Estimates for ideal, clean interfaces

ML-estimated r2SCAN+rVV10 gives Cmcm ScGe(111) on Fm-3m NdSe(100) a work of separation of 1.28 J/m².
ML-estimated r2SCAN+rVV10 gives Fd-3m TiW(110) [bcc (110)] covered by P63/mmc VP(10-10) a work of separation of 3.92 J/m².